Estimated by a model fitted to DFT

According to ML-predicted HSE06, Ge on C's site next to a vacancy of C in C in Fd-3m (remark: shallow levels aren't counted) has a E(0/-1) − E_VBM of 1.85 eV.

At the ML-predicted HSE06 level, the Cd_Zr-N_O pair in monoclinic ZrO2 (remark: shallow levels aren't counted) shows a depth of the +6/+5 level below the CBM of 5.19 eV.

At the surrogate HSE06 level, In on W's site next to Y on W's site in bulk 2H-WS2 shows a charge-neutral pair binding energy of 0.42 eV.

At the ML-estimated HSE06 level, a S atom occupying a Si site paired with a H_i interstitial in 3C-SiC (remark: shallow levels aren't counted) shows a transition level above valence band (+1/0) of 2.19 eV.